These calculated values have been blurred a little, so none is exact

HfZrO4 (Pc), La on Hf's site next to Sc on Hf's site, an ordered alloy by approximate HSE06 hybrid DFT (remark: the host may rearrange around La_Hf–Sc_Hf(+2); the host may rearrange around La_Hf–Sc_Hf(+1)) → (+2/+1) thermodynamic transition level above the valence band edge 0.07 eV
rutile germanium dioxide, C_i diffusion, charge state +2 by approximate HSE06 hybrid DFT → three-dimensional migration energy 3.19 eV
GaSb (F-43m), Br migration by the interstitial mechanism, zinc-blende, charge +1 by approximate r2SCAN meta-GGA (remark: The final single points moved r2SCAN's barrier by -0.14 eV, so it depends on the k-points, or on which electronic state a run finds) → three-dimensional migration energy 1.45 eV
hexagonal boron nitride, B-on-N antisite defect neighboring B-site Al by approximate HSE06 hybrid DFT (remark: Al_B–B_N(+4) may not be converged; Al_B–B_N(+3) may not be converged) → (+4/+3) thermodynamic transition level above the valence band edge -0.38 eV
monoclinic zirconia, O vacancy neighboring Zr-site Si by approximate HSE06 hybrid DFT → complex binding energy for (Si_Zr–V_O)⁰ formed from Si_Zr⁰ + V_O⁰ (isolated defects minus complex) 0.9 eV
HfO2 (Pca21), Sc on Hf's site next to Sr on Hf's site by approximate HSE06 hybrid DFT (remark: the host may rearrange around Sc_Hf–Sr_Hf(+1)) → (+1/0) thermodynamic transition level above the valence band edge 0.7 eV
Ga2O3 (C2/m), Sn migration by the interstitial mechanism, β-phase, charge +2 by approximate r2SCAN meta-GGA → E_mig along [0 1 0] 0.61 eV
bixbyite indium oxide (Ia-3), In-site Hf neighboring In-site Al by approximate HSE06 hybrid DFT → complex binding energy for Fermi level at the host's own trapped hole's level (isolated defects minus complex) -0.41 eV
CuAu-type In0.5Ga0.5As, In vacancy neighboring an As vacancy, atomically ordered alloy by approximate HSE06 hybrid DFT (remark: v_In can rearrange into a lower defect) → complex binding energy for neutral pair from neutral constituents (isolated defects minus complex) 1.88 eV
rock salt titanium carbide, N_i diffusion by approximate r2SCAN meta-GGA → three-dimensional migration energy 2.46 eV
hafnon (hafnium silicate), Hf vacancy neighboring a Si-on-Hf antisite defect by approximate HSE06 hybrid DFT → (-1/-2) thermodynamic transition level above the valence band edge 1.48 eV
wurtzite AlN (P63mc), C on N's site next to Li on Al's site by approximate HSE06 hybrid DFT (remark: C_N–Li_Al(+4) can rearrange into a lower defect; C_N–Li_Al(+4) may not be converged; C_N–Li_Al can rearrange into a lower defect) → complex binding energy for (C_N–Li_Al)⁺⁴ formed from C_N⁺³ + Li_Al⁺¹ (isolated defects minus complex) 5.87 eV